formula & symmetry & functional & valence-band hole effective mass [m_0] \\
\hline
C14H15Br2IO & P-1 & ML-r2SCAN+rVV10 & 6.9 \\
LaCrO4Cl & C2/m, #12 & ML-r2SCAN+U & 2.43 \\